Fe<sub>6</sub>ON<sub>2</sub> (#162); ML-r2SCAN meta-GGA; electron-phonon resistivity at 300 K: 83 μΩ·cm
ordered Sr<sub>0.875</sub>Ca<sub>0.125</sub>Te<sub>0.875</sub>Se<sub>6.125</sub> (#5); ML-HSE06 hybrid DFT; estimated band gap: 1.46 eV
magnesium(0001) on top of yttrium oxide (110) (bixbyite structure); ML-r2SCAN+rVV10 with HSE06 band edges; barrier height Φ<sub>Bn</sub>: 1.49 eV
CrZr<sub>4</sub>P(100) slab (#124); ML-r2SCAN meta-GGA; workfunction: 3.64 eV
SrTi<sub>0.25</sub>Ge<sub>0.75</sub>O<sub>3</sub>/PbTi<sub>0.25</sub>Ge<sub>0.75</sub>O<sub>3</sub> heterostructure (substrate: YScO<sub>3</sub>(001)); an ML model of a dielectric-dependent hybrid with spin–orbit coupling (remark: this method failed a lab check); band offset VBM(SrTi<sub>0.25</sub>Ge<sub>0.75</sub>O<sub>3</sub>) − VBM(PbTi<sub>0.25</sub>Ge<sub>0.75</sub>O<sub>3</sub>): -0.84 eV
CrU<sub>2</sub>CsP<sub>4</sub>O<sub>16</sub> (#12); ML-HSE06, on the structure from r2SCAN+U; electronic part of the relative permittivity (ε<sub>el</sub>): 2.92
WNi4 on Si(111); ML-r2SCAN with HSE06 band edges (remark: this method failed a lab check); barrier height Φ<sub>Bn</sub>: 0.57 eV
SnMnSe<sub>4</sub> (#12); ML-r2SCAN+rVV10; estimated band gap: 0.00 eV
Ca3MgPb8S20 (Cmce); ML-r2SCAN meta-GGA; bulk modulus K: 50.4 GPa
amorphous Ag<sub>6</sub>As<sub>7</sub>Ge<sub>49</sub>S<sub>38</sub>; ML-r2SCAN with HSE06's shift (remark: a learned potential made the glass; this method failed a lab check); estimated Tauc gap energy E<sub>T</sub>: 0.60 eV
Ga<sub>3</sub>AuZn<sub>3</sub> (#44); ML-r2SCAN meta-GGA; estimated band gap: 0.00 eV
IrRh<sub>6</sub>Ti(101) slab (#5); ML-r2SCAN meta-GGA; workfunction: 4.83 eV
NbS<sub>2</sub>Br<sub>2</sub> bilayer; ML-r2SCAN+rVV10 (remark: this method failed a lab check); work of separation: 0.224 J m-2
Bi<sub>4</sub>Mo<sub>5</sub> (#58); ML-r2SCAN meta-GGA (remark: without LO-TO splitting); highest phonon wavenumber at q = 0 (without LO–TO splitting): 284 1/cm
BiTaO<sub>4</sub> (bismuth orthotantalate) (#2), vacancy-mediated Ta self-diffusion, ion charge: 2, path: the easiest; ML-r2SCAN+rVV10 on a learned potential's paths; migration energy: 2.97 eV
GeBi<sub>2</sub>S<sub>4</sub> bilayer; ML-r2SCAN+rVV10 (remark: this method failed a lab check); work of separation: 0.285 J m-2